ML-r²SCAN+U gives CaTh4Mo3O13 [Fm-3m, cubic] (remark: without LO-TO splitting) a top zone-centre optical mode of 684 cm^-1. ML-r²SCAN+rVV10 with HSE06 band edges predicts that ScPtSb(100)/tetragonal GeO2(100) has a valence band discontinuity ΔEv (positive if higher in ScPtSb) of 4.0 eV. ML-r²SCAN+U gives Eu and Ni on each other's sites in EuNi4O8 [R-3m] (charge: 0) a defect formation energy E_form of a closely spaced antisite pair of 3.1 eV. ML-r²SCAN+rVV10 gives Ru(0001) on MoB2(10−14) (rhombohedral MoB2 structure) (remark: this method failed a lab check) a work of separation (WoS) of 4.4 J m-2. ML-r2SCAN predicts that Cd6Mg3Al(20-1) [P21/m, monoclinic] has an E_surf of 0.6 J m-2. ML-r²SCAN+rVV10 predicts that AlAs3 [R3m, rhombohedral] has a bulk modulus K of 43 GPa. ML-r²SCAN+rVV10 gives a-Al55N35H10 (1.477 g/cc) (remark: a learned potential made the glass) an energy of formation ΔEf of -1.1 eV per atom. ML-HSE06 predicts that a vacant N site in Y2(SN2)3 [R-3c, rhombohedral] (remark: further charges may be stable) has an E(-/0) - E_VBM of 2.9 eV. ML-r²SCAN+rVV10 with HSE06 band edges predicts that ScPO4(100) covered by Ag(001) has an Ec − EF at the interface of 1.8 eV. ML-HSE06 gives Bi3Zn2Nb3O14 [R-3m] a high-frequency relative permittivity of 5.9. ML-r2SCAN gives the (110) surface of ErW2Mo [F-43m] an E_surf of 2.0 J m-2. ML-r²SCAN with HSE06 band edges gives N on O's site in Li8TaNb7O24 [R3] (in the growth that favours it most) (remark: further charges may be stable) an energy of defect formation with the Fermi level at the gap centre of 2.3 eV. ML-r²SCAN+rVV10 gives a neutral vacant Tl site in Tl4BaS7 [Pmn21, orthorhombic] (thallium chemical potential at its upper limit) a formation energy of 1.5 eV. ML-r²SCAN with HSE06's shift gives a-Mg0.52Sr0.48O0.61N0.26 (remark: a learned potential made the glass; this method failed a lab check) an estimated optical gap E_opt from Tauc extrapolation of 2.6 eV. ML-r²SCAN+rVV10 with HSE06 band edges predicts that Pm-3m BaSnO3(110) on F-43m AlAs(110) has a valence band discontinuity ΔEv (positive if higher in BaSnO3) of -2.8 eV. ML-r2SCAN predicts that TlNaMg2Se4 [I-4, tetragonal] has a shear modulus of 12 GPa.